formula; space group; functional; result
IrCo; P4/mmm; ML-r2SCAN; bulk modulus B0 267 GPa
LaRu₄Zr₅; P4/mmm; ML-r2SCAN; plasma frequency ωp 3.36 eV